Surrogate-model predictions for real and hypothetical materials.

Compound	Symmetry	System	Method	Remark	Result
BaMg4Zn9	R3m	-	ML-r²SCAN	-	modulus of elasticity in shear 35.0 GPa
Y7Sc6TiPS8	P4/mmm	-	ML-r²SCAN	-	E_form -1.74 eV/atom
strontium calcium oxide (Sr2CaO3)	P-3m1	-	ML-r²SCAN	-	ε_∞ 3.50
V12PtGa3	Pmmm	-	ML-r²SCAN	-	intraband plasma frequency 1.99 eV
amorphous Zr64H19N17 at 2.312 g/cm³	-	-	ML-r²SCAN	a learned potential made the glass	static dielectric constant 17.1
orthorhombic TiGe2(111)/monoclinic Ba3P14(010) stack	-	-	ML-r2SCAN+rVV10	this method failed a lab check	work of separation per unit area 0.61 J/m2
rubidium europium zinc selenide (RbEuZnSe3)	Cmcm	(171) slab	ML-r2SCAN+rVV10	-	E_vac − E_F 4.87 eV
Pt(111) on Ni2Si(210) (Co2Si structure)	-	-	ML-r2SCAN+rVV10	this method failed a lab check	interface separation energy 4.15 J/m2
intermetallic PrNiAu	F-43m	-	ML-HSE	-	E_form -0.47 eV/atom
potassium radium tantalum oxide (KRaTaO4)	I4mm	-	ML-r²SCAN	-	hole effective mass 2.77 mₑ
silver nickel iridium telluride (Ag2NiIrTe4)	Pmn21	-	ML-HSEsol	-	predicted E_g 0.00 eV
potassium indium selenide (K3In2Se4)	P-1	(100) slab	ML-r²SCAN	-	E_vac − E_VBM 4.09 eV